Neural-network predictions for known or invented materials:

crystal & symmetry & case & method & remark & result \\
\hline
monolayer MoSe$_{2}$ contacted by NbC (100) & - & - & ML-r2SCAN+rVV10 & - & unrelaxed work of adhesion 0.67 J/m^2 \\
monoclinic Ni$_{2}$Sb$_{2}$O$_{5}$ & P2/m, No. 10 & - & ML-r2SCAN+rVV10 & - & formation energy -1.29 eV/atom \\
monoclinic Cs$_{2}$PaF$_{7}$(20$\bar{1}$) slab & C2/c, No. 15 & from the bulk band edges & ML-r2SCAN & - & ionization energy 8.39 eV \\
Mg2TaWO6 & P21/c & - & ML-r2SCAN+U & without LO-TO splitting & highest phonon wavenumber at q = 0 (without LO–TO splitting) 803 1/cm \\